# Values estimated by a neural network for real and hypothetical materials (not simulated directly)

At the ML-r2SCAN level, intermetallic Ca2Pd3 (space group Cmce) shows a root-mean-square Fermi velocity of 5.54 ×10⁵ m/s.
According to ML-r2SCAN, Pt6SiAs2 (space group P1) has an interband contribution to ε2 at 1.5 eV of 30.8.
According to ML-r2SCAN, barium lithium silicide (Ba2LiSi7) (space group P-4m2) has an estimated E_gap with SO coupling of 0.00 eV.
At the ML-r2SCAN level, hafnium palladium silicide (HfPdSi) (space group C2/m) shows an interband contribution to ε2 at 0.75 eV of 28.8.